In place of calculations or measurements, all entries below give a machine-learned model's estimate of what the named method would yield. Some random noise has been added.

For the binding energy (separated minus paired, all defects neutral) for a pair of adjacent defects in SiGe comprising the Be-on-Si substitution and P occupying one Ge site, the surrogate HSE06 value is 1.7 eV.
Surrogate HSE06 total complex binding energy (summed formation energies of the neutral constituents minus that of the neutral cluster) for a single Ga2Bi2V defect in silicon: 6.6 eV.
The surrogate r2SCAN+rVV10 relaxed separation work for Sn(100) on YF3(010) (β-YF3 structure) with 9.9e14 O atoms per square centimetre trapped beneath the film (remark: this method failed a lab check: a work of adhesion's change between two substrates) is 0.7 J/m².
With surrogate HSE06, the binding energy (energy released when two neutral defects form a neutral pair) for one O atom in an interstitial position paired with the Al-on-Sn substitution at nearest-neighbour distance in SnO is 1.0 eV.
The entry for Mo(110) bonded to TaN-ended ε-Fe2N-type Ta2N(11-21) with 0.56 ML of H in between (remark: not checked against measurements) records the surrogate r2SCAN film-substrate work of separation (including relaxation, with the impurity remaining on the surface where it is more stable) as 2.9 J/m2.
With the surrogate r2SCAN+rVV10 functional, the work of separation (relaxed, with the impurity staying on whichever surface gives the lower energy) for the Au(001)/WO3(001) (monoclinic tungsten trioxide structure) boundary decorated with an amount of B equivalent to 1.08 ML (remark: this method failed a lab check: a work of adhesion's change between two substrates) works out to about 1.43 J/m2.
For Cu substituting for Ti immediately neighbouring an interstitial Ru atom in SrTiO3 (I4/mcm) (remark: all defects neutral), surrogate HSE06 gives the pair binding energy as 4.9 eV.
The entry for Cu(111) on rutile-type TiO2(110) with 9.1 atoms of N per square nanometre trapped beneath the film (remark: this method failed a lab check: a work of adhesion's change between two substrates) records the surrogate r2SCAN+rVV10 work of separation after relaxation as 0.6 J/m2.
For substitutional Pt on the Si site adjacent to one Ta atom in an interstitial position in SiGe, ordered as zinc blende (the real alloy is random) (remark: all defects neutral), the surrogate HSE06 defect-pair binding energy is 1.3 eV.
Within the surrogate HSE06 approximation, the pair dissociation energy (energy needed to split the neutral pair into isolated neutral defects) for SiGe containing Au at a site normally held by Si and the Ru-on-Ge substitution as nearest neighbours takes the value 0.79 eV.
For one Ru atom in an interstitial position at the junction of Yb and Si(111) (remark: an idealized interface), surrogate r2SCAN gives the segregation energy per atom (most stable interface position minus a position inside the semiconductor) as -2.8 eV.
For Ga on the Si sublattice at the interface between LaB6 (relaxed from COD 2104747) and Si(001) (remark: an idealized interface), we find the surrogate r2SCAN interfacial segregation energy to be -1.5 eV.
Entry for a defect pair in SrTiO3 (I4/mcm) with one H atom in place of a host O atom next to the Pt_i defect (remark: all defects neutral): surrogate HSE06 pairwise binding energy = 2.6 eV.
For reference, the surrogate HSE06 neutral-pair binding energy (positive when the pair is more stable than its separate neutral parts) for a pair of adjacent defects in zinc-blende InP comprising substitutional Ba on the In site and substitutional Te on the P site is 2.08 eV.
For the segregation energy (final minus initial energy as the dopant leaves the semiconductor interior for the best interface site) of a single Zn interstitial where LaIr2 meets Si(110) (remark: an idealized interface), surrogate r2SCAN yields -2.4 eV.
Here the pairing energy (isolated neutral defects minus neutral pair, positive if bound) for a pair of adjacent defects in silicon comprising an extra Nb atom between lattice sites and the Y_Si substitutional defect is given by surrogate HSE06 as about 2.3 eV.
Within surrogate HSE06, the interstitial trapping energy for the defect in germanium made by adding Au at an interstitial site to the dopant-decorated vacancy Te3V (remark: all defects neutral) comes to 2.5 eV.
